Estimates for ideal, clean interfaces

According to ML-r2SCAN+rVV10, a cubic ScPt(110)/hexagonal TaSi<sub>2</sub>(10-10) junction has a work of separation per unit area of 3.2 J/m^2.